These calculated values have been blurred a little, so none is exact.

Using approximate hybrid DFT (HSE06), we find that the E_mig along [0 0 1] for Ru diffusing interstitially in α-quartz germanium dioxide (P3121, q = +2, unpaired electrons: 2) (remark: If the spin changes on the way, to 4 unpaired electrons, the barrier in r2SCAN could be as low as 0.44 eV; If the spin changes on the way, to 4 unpaired electrons, the barrier in HSE06 could be as low as 0.42 eV) is about 0.35 eV.
Based on approximate DFT (r2SCAN), the binding energy of the complex (positive = bound) for C_P[−] + Mg_In[−] ⇌ (C_P–Mg_In)[2−] for a C–Mg defect pair (C_P–Mg_In) in indium phosphide is estimated at -0.29 eV.
The barrier to migration along the (0 0 1) plane that approximate DFT (r2SCAN) assigns to N diffusing interstitially in tetragonal strontium titanate (I4/mcm, q = +3) is about 0.5 eV.
System: C diffusing interstitially in monoclinic hafnium oxide (P21/c, q = -2); functional: approximate hybrid DFT (HSE06); barrier to migration along the (1 0 0) plane: about 2.47 eV.
When a B–P defect pair (B_Si–P_Si) in β-silicon nitride (remark: some electrons of B_Si–P_Si(-4) may be the host's own; B_Si–P_Si(-4) may not be converged) is treated with approximate hybrid DFT (HSE06), the metastable (3−/4−) level relative to the valence band maximum is 5.81 eV.
Property: (2+/0) level's depth below the conduction band minimum; system: a Ge–vacancy defect pair (Ge_Zr–V_O) in monoclinic zirconia (P21/c); approximate hybrid DFT (HSE06) value: about 2.15 eV.
The approximate HSE06 with spin–orbit coupling number for the conduction band offset Ec(In0.125Ga0.875Sb) − Ec(InAs) of InAs/In0.125Ga0.875Sb on InAs(001) is 0.90 eV.
If approximate DFT (r2SCAN) is used for S_P at the In0.5Al0.5P/In0.5Ga0.5P(001) interface (1.55×10¹⁴ atoms/cm²), the resulting dopant energy at the interface relative to that in bulk In0.5Ga0.5P is about 0.0 eV.
For monolayer SnS stacked on monolayer CdI2 (remark: this method failed a lab check: barrier for holes), the valence band offset Ev(CdI2) − Ev(SnS) expected from approximate r2SCAN+rVV10 with HSE06 band edges is -0.96 eV.
Our approximate r2SCAN+rVV10 with HSE06 band edges estimate of the valence band offset Ev(RuSi) − Ev(LaAlO3) for RuSi(110) (P213) on LaAlO3(110) (Pm-3m) is 3.7 eV.
The table lists the approximate hybrid DFT (HSE06) binding energy of the complex (positive = bound) for neutral defects for a Sc–Si defect pair (Sc_Al–Si_Al) in aluminum nitride as about 0.6 eV.
Property: work of separation W_sep; system: a KSnAs(10-10) (P63mc)/CsPbCl3(100) (Pm-3m) junction; approximate r2SCAN+rVV10 value: about 0.5 J/m^2.
Density functional theory with approximate DFT (r2SCAN) puts the E_rel (lowest found at r = 4.59 Å, q = +3, zero at the nearest pair) for Zr on La's site next to a vacancy of O in hexagonal La2O3 (P-3m1) at about 0.78 eV.
For the dopant energy at the interface relative to that in bulk In0.25Ga0.75As for Cd substituting for Ga or In at the In0.25Ga0.75As/GaAs(001) interface (1.56×10¹⁴ atoms/cm²), the approximate hybrid DFT (HSE06) value is 0.03 eV.
We consider Be incorporated on Ge or Si sites at the boundary between the Si0.75Ge0.25 layer and the underlying Si(110) (1.19×10¹⁴ atoms/cm²) (remark: the alloy is an ordered stand-in), for which the approximate DFT (r2SCAN) relative energy when substituting for Si in the bulk-like region of Si (main interface site = 0) is about 0.2 eV.
The short answer is that the approximate HSE06 with spin–orbit coupling E_seg relative to the bulk for Se substituting for Ge in plane 5 (site 3, 1 Ge and 3 Si neighbors) at the a-Ti0.50(Si,Ge)0.50/Si0.5Ge0.5 interface, sample 4 is about -0.34 eV.
The table lists the approximate hybrid DFT (HSE06) 3D migration barrier for Zn diffusing interstitially in cadmium telluride (q = +2) as about 0.89 eV.
